Approximate values from a learned model for real and hypothetical materials.

* interface of Ge with In0.6875Al0.3125P, strained to GaAs (110): ML-HSE06+SOC (remark: this method failed a lab check) electron barrier from the first layer into the second 0.2 eV
* TiS3(001)/InNbO4(110) junction: ML-r2SCAN+rVV10 (remark: this method failed a lab check) work of separation 0.4 J/m²
* hexagonal AlTc4C3 (P6_3/mmc), v_Al migration, path: the easiest: ML-r2SCAN on a learned potential's paths migration barrier 0.9 eV
* amorphous zirconium barium oxynitride (Zr0.74Ba0.26O1.265N0.316): ML-r2SCAN with HSE06's shift (remark: a learned potential made the glass; this method failed a lab check) predicted Tauc gap 3.7 eV
* amorphous Se0.63Te0.37: ML-r2SCAN+D3 (remark: a learned potential made the glass) predicted gap without tail states 1.1 eV
* trigonal CuGa4ZnMn2Dy (P-3m1): ML-r2SCAN shear modulus 48 GPa
* hexagonal BiB3F12 (P6_3/m): ML-HSE06 predicted band gap 8.0 eV
* trigonal WSc2Ba3O9 (P-3m1), missing oxygen atom: ML-DD-RSH-CAM (remark: further charges may be stable) transition level above valence band (+1/0) 4.7 eV
* hexagonal Cu3Y2Si (P6_3/mmc): ML-r2SCAN plasma frequency 3.2 eV
* ZnTe(001)–Hf5Si3 interface: ML-r2SCAN with HSE06 band edges (remark: this method failed a lab check) electron barrier 1.2 eV
* Ca2Cu12P7 (P-6): ML-r2SCAN resistivity at 300 K 58 μΩ cm
* InP(001)–Ta2C interface: ML-r2SCAN with HSE06 band edges (remark: this method failed a lab check) electron barrier 0.3 eV
* bilayer NiBr2: ML-r2SCAN+rVV10 (remark: this method failed a lab check) work of separation 0.22 J/m²
* orthorhombic V2Cd3O8 (Cmce): ML-r2SCAN0 (remark: without LO-TO splitting) top optical phonon 937 cm⁻¹
* VRuAs (F-43m), Te on As's site, in the growth that favours it most: ML-r2SCAN with HSE06 band edges (remark: further charges may be stable) formation energy with Fermi level in mid gap 0.8 eV
* amorphous silicon aluminum oxynitride (Si0.83Al0.17O1.018N0.598): an ML model of a learned potential density 2.7 g/cm³
* Hf3TiSi2O12 (C2/c): ML-r2SCAN bulk modulus 223 GPa
* amorphous Ti0.4Bi0.37Ga0.13W0.1O1.85: ML-r2SCAN+rVV10 (remark: a learned potential made the glass) density 6.4 g/cm³
* tetragonal MnSc5Se4 (I4/m): ML-r2SCAN+rVV10 bulk modulus 76 GPa
* tetragonal AlZn2AgS4 (I-42m): ML-r2SCAN+rVV10 (remark: without LO-TO splitting) top optical phonon 442 cm⁻¹
* interface of AlAs0.3125P0.6875 with GaP, strained to GaAs0.9375Sb0.0625 (001): ML-HSE06+SOC (remark: this method failed a lab check) electron barrier from the first layer into the second 0.2 eV
* orthorhombic V6Hf3Sb2O24 (Pmn2_1): ML-r2SCAN hole mass 12 m_e
* interface of Al0.6875Ga0.3125N with In0.125Ga0.875N, strained to In0.0625Al0.9375N (0001): ML-HSE06+SOC (remark: this method failed a lab check) hole barrier from the first layer into the second -0.8 eV
* tetragonal Ir8Cr (I4/mmm), (301) slab: ML-RPBE adsorption energy of S by RPBE -2.0 eV
* interface of GaAs with Zn0.3125Cd0.25Mg0.4375S, strained to Ge (110): ML-HSE06+SOC (remark: this method failed a lab check) electron barrier from the first layer into the second 0.0 eV
* amorphous Te0.75S0.13Al0.12: ML-r2SCAN+rVV10 (remark: a learned potential made the glass) density 5.1 g/cm³
* monoclinic Al2IrCa2 (C2/c): ML-r2SCAN plasma frequency 3.0 eV
* monolayer BiOCl on PdBi2: ML-r2SCAN+rVV10 unrelaxed work of separation 0.3 J/m²
* amorphous silicon-carbon (72 at.% Si and 28 at.% C, mass density 2.800 g cm⁻³): ML-r2SCAN+rVV10 (remark: a learned potential made the glass) formation energy 0.2 eV/atom
* monoclinic ordered Mg0.8Zn0.1Hg0.1Te0.5Se0.5 (P2_1/c), (10-1) slab: ML-r2SCAN+rVV10 ionization potential 5.8 eV
* monoclinic Zn4Ag2Ca9O14 (C2/m): ML-r2SCAN electronic permittivity by r2SCAN 4.1
* Sr2Sn2N (P21/m), neutral Sr vacancy, Sr-rich: ML-r2SCAN defect formation energy 3.3 eV